# Output of a DFT surrogate

[ML-HSE06 + spin-orbit coupling] junction between Cd0.8125Mg0.1875S0.75Se0.25 and In0.5Al0.5As0.875P0.125 grown on GaAs(001) (remark: this method failed a lab check): conduction-band offset (In0.5Al0.5As0.875P0.125 minus Cd0.8125Mg0.1875S0.75Se0.25) = 0.64 eV